However they are worded, all statements below give machine-learned estimates of the named method's results, not calculations or measurements. Some random noise has been added.

The estimated DFT (r2SCAN) data give the bulk-to-interface transfer energy (dopant energy at the best interface site minus that in the semiconductor) for the Pt$_{3}$Si/SiGe(001) heterointerface hosting Ni at an interstitial site (remark: an idealized interface) as about -1.51 eV.
For the bulk-to-interface transfer energy (dopant energy at the best interface site minus that in the semiconductor) for the amorphous Nb$_{2}$O$_{5}$/Si(001) interface with an extra Pt atom between lattice sites (remark: an idealized interface; a learned potential made the glass), the estimated DFT (r2SCAN) value is -1.70 eV.
For a system consisting of the W interstitial at an interface site in the Hf$_{3}$Si$_{2}$/Si(111) stack (remark: an idealized interface), the estimated DFT (r2SCAN) segregation energy (minimum dopant energy over interface sites minus its energy within the semiconductor) is -2.5 eV.
Turning to the Mo interstitial at the interface that Ge(110) forms with Be (remark: an idealized interface), the estimated DFT (r2SCAN) dopant segregation energy amounts to -3.0 eV.
In estimated DFT (r2SCAN), the best-site segregation energy associated with the Mo/Si(001) heterointerface hosting a single Nb interstitial (remark: an idealized interface) is about -2.0 eV.
For the Au_i defect placed at the NiAs-on-Ge(001) interface (remark: an idealized interface), we find the estimated DFT (r2SCAN) interface segregation energy (lowest-energy interface site minus semiconductor bulk site) to be -1.9 eV.
What does estimated DFT (r2SCAN) give for the best-site segregation energy (interface minus semiconductor interior) of substitutional Bi on the Si site at the interface of Si(110) with an overlayer of EuSi$_{2}$ (remark: an idealized interface)? -2.09 eV.
The value we adopt for the estimated DFT (r2SCAN) segregation energy (final minus initial energy as the dopant leaves the semiconductor interior for the best interface site) of the Ta$_{5}$Si$_{3}$/Si(111) interface with substitutional Ge on the Si site (remark: an idealized interface) is 0.2 eV.
According to estimated DFT (r2SCAN), the segregation energy (negative when the best interface site is more stable than a site inside the semiconductor) for Se on the Si sublattice located at the Si(111)/CaGe$_{2}$ boundary (remark: an idealized interface) equals -2.0 eV.
Density functional theory with estimated DFT (r2SCAN) puts the segregation energy for a substitutional B atom at the plane of contact between NbGe$_{2}$ and Ge(110) (remark: an idealized interface) at 0.2 eV.
